Properties predicted by machine learning for possibly hypothetical materials (not first-principles results)

RbNaTe (space group P4/nmm), (001) surface by ML-r2SCAN+rVV10 -> ionization potential (IP) 3.34 eV
AsFO₅Po₂(0001) (space group No. 156) by ML-r2SCAN -> ionization potential (IP) 6.96 eV
GeH₃K(120) (space group No. 62) by ML-r2SCAN -> ionization potential (IP) 4.39 eV
F₅RbTe(010) (space group No. 57) by ML-r2SCAN+rVV10 -> ionization potential (IP) 7.81 eV
Fe₂HfNi₅O₁₀(011) (space group No. 62) by ML-r2SCAN+U -> ionization potential (IP) 5.22 eV
Ca₂InO₆Sb(113̄) (space group No. 14) by ML-r2SCAN -> ionization potential (IP) 6.17 eV
KNaTe(001) (space group No. 129) by ML-r2SCAN+rVV10 -> ionization potential (IP) 3.61 eV
GdO₄Zr(201̄) (space group No. 12) by ML-r2SCAN -> ionization potential (IP) 6.24 eV
C₂CdO₆Pb(011̄2) (space group No. 148) by ML-r2SCAN -> ionization potential (IP) 6.82 eV
O₇Se₂Y₆(011̄6) (space group No. 164) by ML-r2SCAN -> ionization potential (IP) 4.65 eV
F₁₄Pb₆Ru₃S₅(011) (space group No. 74) by ML-r2SCAN+rVV10 -> ionization potential (IP) 5.06 eV
Ca₂NaO₄Sc(102) (space group No. 29) by ML-r2SCAN -> ionization potential (IP) 4.20 eV
BiCsK₂(111) (space group No. 225) by ML-r2SCAN+rVV10 -> ionization potential (IP) 1.88 eV
CF₅NOSe(100) (space group No. 2) by ML-r2SCAN+rVV10 -> ionization potential (IP) 8.56 eV
CClLaO₇(010) (space group No. 29) by ML-r2SCAN+rVV10 -> ionization potential (IP) 8.25 eV
CaZnTeSe (space group R3m), (10-14) surface by ML-r2SCAN+rVV10 -> ionization potential (IP) 5.11 eV
Al₅P₃Te₃(112̄0) (space group No. 173) by ML-r2SCAN -> ionization potential (IP) 5.50 eV
β-Hf₂O₉P₂(100) by ML-r2SCAN -> ionization potential (IP) 7.82 eV
C₇H₆BrNO(101) (space group No. 19) by ML-r2SCAN+rVV10 -> ionization potential (IP) 5.77 eV
Ba2Sr5B4S13 (space group C2/c), (111) surface by ML-r2SCAN+rVV10 -> ionization potential (IP) 4.86 eV
La₂O₃(0001) (space group No. 167) by ML-r2SCAN+rVV10 -> ionization potential (IP) 3.87 eV
Ag₃Gd₄H₉Se₁₂(101̄1) (space group No. 146) by ML-r2SCAN -> ionization potential (IP) 5.42 eV
Au₂BiLaO₆(112) (space group No. 62) by ML-r2SCAN -> ionization potential (IP) 5.74 eV
Br₆LaLu(010) (space group No. 2) by ML-r2SCAN -> ionization potential (IP) 7.64 eV
Au₃Br₂₀O₅₆Sc(102̄) (space group No. 2) by ML-r2SCAN+rVV10 -> ionization potential (IP) 7.60 eV
TlCd2GaS4 (space group I-42m), (102) surface by ML-r2SCAN+rVV10 -> ionization potential (IP) 5.85 eV
Y2BeTe4 (space group Pnma), (101) surface by ML-r2SCAN+rVV10 -> ionization potential (IP) 5.23 eV
Hf₃OS₅(011) (space group No. 11) by ML-r2SCAN -> ionization potential (IP) 6.55 eV
CdF₄Sr(100) (space group No. 4) by ML-r2SCAN -> ionization potential (IP) 8.14 eV
H₇OsRb₃(111) (space group No. 136) by ML-r2SCAN+rVV10 -> ionization potential (IP) 2.91 eV
Bi2Te3 (space group R-3m), (0001) surface by ML-r2SCAN -> ionization potential (IP) 5.58 eV
Mg₅Nb₃O₁₂(010) (space group No. 14) by ML-r2SCAN -> ionization potential (IP) 3.39 eV